Estimates, from a fitted model

Short answer: ML-estimated lattice parameter c of potassium chromium copper selenide (K₂CrCu₃Se₄) (I4/mmm) is 15.11 Å.